Surrogate-model predictions

formula, method, remark, work of separation [J m⁻²]
film of CuAl (10-1) on BaCu2Se2 (001), ML-predicted r²SCAN+rVV10, this method failed a lab check: work of separation, 2.35
film of SrMg (110) on Sc2S3 (001), ML-predicted r²SCAN+rVV10, this method failed a lab check: work of separation, 1.22